Approximate values from a learned model (not simulated directly)

[ML-r²SCAN+rVV10] rhenium(0001) in contact with antifluorite-type lithium oxide (110) (remark: this method failed a lab check): work of separation = 1.28 J/m2
[ML-r²SCAN+rVV10] Ir(111) on Nb2O5(100) (B-type pentoxide structure) (remark: this method failed a lab check): work of separation = 1.16 J/m2
[ML-r²SCAN+rVV10] platinum(111) in contact with CuAl2-type dinickel boride (112) (remark: this method failed a lab check): work of separation = 4.16 J/m2
[ML-r²SCAN+rVV10] CuPd(110) on TiSi(210) (FeB structure) (remark: this method failed a lab check): work of separation = 3.58 J/m2
[ML-r²SCAN+rVV10] gold(001) in contact with Mg-terminated cubic perovskite-type potassium magnesium fluoride (001) (remark: this method failed a lab check): work of separation = 0.50 J/m2
[ML-r²SCAN+rVV10] molybdenum(110) in contact with C40-type tantalum disilicide (0001) (remark: this method failed a lab check): work of separation = 5.16 J/m2
[ML-r²SCAN+rVV10] tantalum(110) in contact with rutile-type zinc fluoride (110) (remark: this method failed a lab check): work of separation = 1.40 J/m2
[ML-r²SCAN+rVV10] Cd(0001) on ZrO2(111) (baddeleyite structure) (remark: this method failed a lab check): work of separation = 0.52 J/m2
[ML-r²SCAN+rVV10] lead(111) in contact with N-terminated tantalum nitride (10−12) (tungsten carbide type) (remark: this method failed a lab check): work of separation = 0.90 J/m2
[ML-r²SCAN+rVV10] rhenium(0001) in contact with molybdenum disilicide-type tungsten disilicide (110) (remark: this method failed a lab check): work of separation = 5.10 J/m2
[ML-r²SCAN+rVV10] nickel(111) in contact with litharge-type lead(II) oxide (001) (remark: this method failed a lab check): work of separation = 0.97 J/m2
[ML-r²SCAN+rVV10] potassium(110) in contact with antifluorite-type sodium oxide (111) (remark: this method failed a lab check): work of separation = 0.19 J/m2
[ML-r²SCAN+rVV10] Li(110) on LaAlO3(10−14) (rhombohedral perovskite structure) (remark: this method failed a lab check): work of separation = 1.24 J/m2
[ML-r²SCAN+rVV10] Os(0001) on NbSi2(0001) (C40 structure) (remark: this method failed a lab check): work of separation = 5.35 J/m2
[ML-r²SCAN+rVV10] Pt3Sn(111) in contact with Si-terminated FeSi-type cobalt monosilicide (111) (remark: this method failed a lab check): work of separation = 3.21 J/m2
[ML-r²SCAN+rVV10] iridium(111) in contact with La-terminated X1 oxyorthosilicate-type lanthanum oxyorthosilicate (010) (remark: this method failed a lab check): work of separation = 1.10 J/m2
[ML-r²SCAN+rVV10] zinc(0001) in contact with calcium hexaboride-type yttrium hexaboride (111) (remark: this method failed a lab check): work of separation = 1.07 J/m2
[ML-r²SCAN+rVV10] lead(111) in contact with scheelite-type YLF(112) (remark: this method failed a lab check): work of separation = 0.26 J/m2
[ML-r²SCAN+rVV10] gold(111) in contact with rock salt-type potassium bromide (001) (remark: this method failed a lab check): work of separation = 0.42 J/m2
[ML-r²SCAN+rVV10] indium(101) in contact with zinc blende-type boron phosphide (110) (remark: this method failed a lab check): work of separation = 1.23 J/m2
[ML-r²SCAN+rVV10] titanium(0001) in contact with anti-CdI2-type tantalum hemicarbide (01−11) (remark: this method failed a lab check): work of separation = 4.61 J/m2
[ML-r²SCAN+rVV10] cobalt(0001) in contact with hafnium oxide (111) (baddeleyite type) (remark: this method failed a lab check): work of separation = 1.36 J/m2
[ML-r²SCAN+rVV10] Ta(110) on YVO4(100) (zircon structure) (remark: this method failed a lab check): work of separation = 1.85 J/m2
[ML-r²SCAN+rVV10] Pt3Sn(111) on BP(110) (zinc blende structure) (remark: this method failed a lab check): work of separation = 2.45 J/m2
[ML-r²SCAN+rVV10] bismuth(0001) in contact with M′-fergusonite-type yttrium tantalate (010) (remark: this method failed a lab check): work of separation = 0.31 J/m2
[ML-r²SCAN+rVV10] TiN(001) on SrSnO3(001) (orthorhombic perovskite structure) (remark: this method failed a lab check): work of separation = 2.04 J/m2
[ML-r²SCAN+rVV10] K(110) on ScB2(10−11) (aluminium diboride structure) (remark: this method failed a lab check): work of separation = 0.82 J/m2
[ML-r²SCAN+rVV10] lead(001) in contact with M′-fergusonite-type yttrium tantalate (010) (remark: this method failed a lab check): work of separation = 0.33 J/m2
[ML-r²SCAN+rVV10] silver(111) in contact with rock salt-type tantalum carbide (110) (remark: this method failed a lab check): work of separation = 2.63 J/m2
[ML-r²SCAN+rVV10] Cu3Au(111) in contact with alumina(01−12) (corundum type) (remark: this method failed a lab check): work of separation = 1.07 J/m2
[ML-r²SCAN+rVV10] palladium(001) in contact with Ti-terminated 211 MAX-type titanium tin carbide (0001) (remark: this method failed a lab check): work of separation = 5.77 J/m2
[ML-r²SCAN+rVV10] indium(101) in contact with Nb-terminated 211 MAX-type Nb2AlC(0001) (remark: this method failed a lab check): work of separation = 3.18 J/m2